Estimated by a model fitted to DFT

At the ML-r2SCAN+rVV10 level, Li2Se (110)/Sr2GeSe4 (010) shows a work of separation of 0.7 J m⁻².

According to ML-r2SCAN+rVV10, P63/mmc RhTe(10-10) on P4132 Mo3Al2C(100) has a work of separation of 2.2 J m⁻².

At the ML-r2SCAN+rVV10 level, YPd3 (100)/Pt2Si (100) shows a work of separation of 3.2 J m⁻².

At the ML-r2SCAN+rVV10 level, Pnma Ni2Si(001) on P63/mmc Pt2B(0001) shows a work of separation of 4 J m⁻².

At the ML-r2SCAN+rVV10 level, ThN (100)/BaNb4O6 (100) shows a work of separation of 2.4 J m⁻².

According to ML-r2SCAN+rVV10, HfIr3 (111)/ZrMo2 (111) has a work of separation of 5.9 J m⁻².

According to ML-r2SCAN+rVV10, TbHg (100)/Ga (001) has a work of separation of 2.4 J m⁻².

According to ML-r2SCAN+rVV10, ZrH2 (112)/Gd2BiO2 (001) has a work of separation of 1.7 J m⁻².

At the ML-r2SCAN+rVV10 level, NdCd (110)/tetragonal MoO2 (100) shows a work of separation of 2.4 J m⁻².

At the ML-r2SCAN+rVV10 level, Co2MnSi (110)/K2SO4 (100) (remark: this method failed a lab check: work of separation) shows a work of separation of 0.3 J m⁻².

According to ML-r2SCAN+rVV10, P63/mmc Ru(10-10) on Pnma PtGe(101) has a work of separation of 4 J m⁻².

According to ML-r2SCAN+rVV10, Hf (10-10)/Ti3B4 (001) has a work of separation of 3.5 J m⁻².

According to ML-r2SCAN+rVV10, Pd4S (100)/ZnV2O6 (201) (remark: this method failed a lab check: work of separation) has a work of separation of 1.1 J m⁻².

At the ML-r2SCAN+rVV10 level, Ta5N6 (0001)/YB12 (111) shows a work of separation of 4 J m⁻².

According to ML-r2SCAN+rVV10, CrO2 (100)/Sb2Te (0001) has a work of separation of 0.9 J m⁻².

At the ML-r2SCAN+rVV10 level, the Pt (111)/Co2Si-type Ni2Si (100) interface (remark: this method has passed no lab check, and failed one on pairs that react) shows a work of separation of 4 J m⁻².

At the ML-r2SCAN+rVV10 level, Pmn21 Cu2CdSiS4(010) on Cmcm CsCuO(110) shows a work of separation of 0.3 J m⁻².

According to ML-r2SCAN+rVV10, Fm-3m ScSe(100) on I4/mmm K2MgH4(001) (remark: this method failed a lab check: work of separation) has a work of separation of 0.6 J m⁻².

According to ML-r2SCAN+rVV10, SrPd2 (100)/Fe (110) has a work of separation of 2.6 J m⁻².

According to ML-r2SCAN+rVV10, the Al (001)/Al-terminated 211 MAX-type Nb2AlC (0001) interface (remark: this method has passed no lab check, and failed one on pairs that react) has a work of separation of 2.5 J m⁻².

At the ML-r2SCAN+rVV10 level, P6/mmm YGa2(0001) on P63/mmc Ho(0001) shows a work of separation of 2.9 J m⁻².

According to ML-r2SCAN+rVV10, V8N (110)/PdSe2 (001) (remark: this method failed a lab check: work of separation) has a work of separation of 3.6 J m⁻².

According to ML-r2SCAN+rVV10, CaTi2O4 (001)/LaSb (100) has a work of separation of 1.7 J m⁻².

At the ML-r2SCAN+rVV10 level, Cr3C (001)/MoSi2 (001) shows a work of separation of 4.8 J m⁻².